Estimated by a model fitted to DFT

{"compound": "tetragonal SrGa₄ (112)/cubic LuNiSb (100) junction", "method": "surrogate r2SCAN+rVV10", "remark": "this method failed a lab check: work of separation", "work of separation [J m-2]": 1.92}